| Formula | Space group | System | Method | Result |
|---|---|---|---|---|
| BaCuSi2P3 | P21/m | evaluated at temperature T = 300 K | ML-r2SCAN+rVV10 | lattice thermal conductivity κl in the absence of isotopic disorder 1.78 W/m-K |
| Sr2BeBr6 | P21/c | evaluated at temperature T = 300 K | ML-r2SCAN+rVV10 | lattice thermal conductivity κl in the absence of isotopic disorder 0.50 W/m-K |
| La3Au3Bi4 | I-43d | evaluated at temperature T = 300 K | ML-r2SCAN+rVV10 | lattice thermal conductivity κl in the absence of isotopic disorder 1.54 W/m-K |
| Bi7WAs8S24 | P1 | evaluated at temperature T = 300 K | ML-r²SCAN | lattice thermal conductivity κl in the absence of isotopic disorder 0.68 W/m-K |
| MgGe7Te8 | R3m | at 300 K | ML-r2SCAN+rVV10 | lattice thermal conductivity κl in the absence of isotopic disorder 1.71 W/m-K |
| Cu6GeMoS8 | P63mc | evaluated at temperature T = 300 K | ML-r²SCAN | lattice thermal conductivity κl in the absence of isotopic disorder 6.2 W/m-K |
| K3TaI13 | I4/mcm | - | ML-r2SCAN+rVV10 | isotopically pure average lattice thermal conductivity at 300 K (r2SCAN, BTE) 0.242 W/m-K |
| Sr10Bi2Au4O19 | I4/mmm | at 300 K | ML-r²SCAN | lattice thermal conductivity κl in the absence of isotopic disorder 2.71 W/m-K |
| LuHfTaO6 | R3m | evaluated at temperature T = 300 K | ML-r²SCAN | lattice thermal conductivity κl in the absence of isotopic disorder 5.5 W/m-K |
| Mg3InP3 | I422 | evaluated at temperature T = 300 K | ML-r²SCAN | lattice thermal conductivity κl in the absence of isotopic disorder 2.35 W/m-K |
| CaSnN2 | Fd-3m | evaluated at temperature T = 300 K | ML-r²SCAN | lattice thermal conductivity κl in the absence of isotopic disorder 12.6 W/m-K |
| Mg7Sb10 | Fdd2 | at 300 K | ML-r²SCAN | lattice thermal conductivity κl in the absence of isotopic disorder 1.11 W/m-K |
| OsSi7O16 | Pmmn | evaluated at temperature T = 300 K | ML-r²SCAN | lattice thermal conductivity κl in the absence of isotopic disorder 25.3 W/m-K |
| La4TiClO4F7 | P63/mmc | evaluated at temperature T = 300 K | ML-r²SCAN | lattice thermal conductivity κl in the absence of isotopic disorder 2.17 W/m-K |
| NaTlMg6S8 | Fm-3m | evaluated at temperature T = 300 K | ML-r²SCAN | lattice thermal conductivity κl in the absence of isotopic disorder 2.77 W/m-K |
| V2OF4 | C2/c | at 300 K | ML-r2SCAN+U | lattice thermal conductivity κl in the absence of isotopic disorder 8.5 W/m-K |